Machine-learning estimates, not calculations

Crystal & Space group & Case & Method & Remark & Result \\
\hline
ordered Hf0.5Zr0.5O2 & No. 7 & Fe-Ga pair (Fe_i–Ga_Zr), an ordered alloy & estimated HSE06 & shallow levels aren't counted & (+1/0) thermodynamic transition level above the valence band edge 2.85 eV \\
tetragonal SrTiO3 & I4/mcm & Al on Ti's site next to S on O's site & estimated HSE06 & shallow levels aren't counted & (+1/−1) thermodynamic transition level above the valence band edge 1.67 eV \\
α-Al2O3 & R-3c & Re on Al's site next to interstitial O & ML-estimated HSE06 & shallow levels aren't counted & (−2/−3) thermodynamic transition level above the valence band edge 7.43 eV \\
4H-silicon carbide & No. 186 & Li-Fe pair (Li_i–Fe_i) & ML-HSE06 & shallow levels aren't counted & (+2/+1) thermodynamic transition level above the valence band edge 1.5 eV \\
c-silicon & - & Cr-Co pair (Cr_i–Co_i) & estimated HSE06 & shallow levels aren't counted & (+1/0) thermodynamic transition level above the valence band edge 1.14 eV \\
monoclinic hafnium oxide & - & H-C pair (H_i–C_Hf) & ML-predicted HSE06 & shallow levels aren't counted & (+2/+1) thermodynamic transition level above the valence band edge 0.41 eV \\
rhombohedral perovskite lanthanum aluminate & - & Ga-Fe pair (Ga_O–Fe_La) & surrogate HSE06 & shallow levels aren't counted & (0/−1) thermodynamic transition level above the valence band edge 3.26 eV \\
2H-molybdenum disulfide & No. 194 & Sc-C pair (Sc_Mo–C_Mo) & ML-estimated HSE06 & shallow levels aren't counted & (−2/−3) thermodynamic transition level above the valence band edge 1.11 eV \\